Properties predicted by machine learning for known or invented materials (not calculations).

* BeCaLa2Sb (Pm, monoclinic): ML-r2SCAN+rVV10 mass per unit volume 5.0 g cm⁻³
* Cs4Au2YAs (Amm2): ML-r2SCAN+rVV10 mass per unit volume 5.4 g cm⁻³
* Rb2LiInF6 (Fm-3m): ML-r²SCAN mass per unit volume 4.6 g cm⁻³
* Ge4Nb5Re (P4/m, tetragonal): ML-r²SCAN mass per unit volume 10 g cm⁻³
* Cu2SHfO6 (Pmma): ML-r2SCAN+U mass per unit volume 5.7 g cm⁻³
* Mg5Te3S2 (Amm2): ML-r²SCAN mass per unit volume 3.2 g cm⁻³
* AlPtAu2 (P4/mmm): ML-r²SCAN mass per unit volume 16 g cm⁻³
* As17Pr18Si4 (P-3m1, trigonal): ML-r²SCAN mass per unit volume 6.1 g cm⁻³
* Ca14HfPt7Sn7 (R-3, rhombohedral): ML-r²SCAN mass per unit volume 6.6 g cm⁻³
* B6Co2Y5 (R-3m, rhombohedral): ML-r²SCAN mass per unit volume 5.4 g cm⁻³
* C5H5BClNO2 (P21/c, monoclinic): ML-r2SCAN+rVV10 mass per unit volume 1.7 g cm⁻³
* CoTiZn2 (F-43m, cubic): ML-r²SCAN mass per unit volume 7.4 g cm⁻³